Calculated results with some random noise added

[approximate HSE06] α-alumina, fluorine at the oxygen position adjacent to carbon at the aluminum position (F_O–C_Al) (remark: C_Al–F_O(-3) has rearranged away from the named sites; C_Al–F_O can rearrange into a lower defect): transition level (-3/0) above E_v = 5.57 eV
[approximate HSE06] wurtzite GaN (P63mc), Be on Ga's site next to Zn on Ga's site (remark: the host may rearrange around Be_Ga–Zn_Ga(+1)): transition level (-1/+1) above E_v = 0.12 eV
[approximate HSE06] wurtzite AlN (P63mc), Be on Al's site next to a vacancy of N: E_bind for Be_Al (q = -1) + V_N (q = 0) -> (Be_Al-V_N) (q = -1) (positive if bound) = 0.81 eV
[approximate HSE06] HfO2 (Pca21), C on O's site next to Ti on Hf's site: E_bind for n-type limit, E_F = E_c (positive if bound) = -0.98 eV
[approximate HSE06] HZO (Pc), fluorine at the oxygen position adjacent to carbon at the oxygen position (F_O–C_O), ordered mixed crystal: E_bind for C_O (q = +2) + F_O (q = +1) -> (C_O-F_O) (q = +3) (positive if bound) = -0.12 eV
[approximate HSE06] 4H-SiC (P63mc), vanadium (V, which isn't a vacancy) on Si's site next to interstitial H: double acceptor level (-2/-1) above E_v = 2.09 eV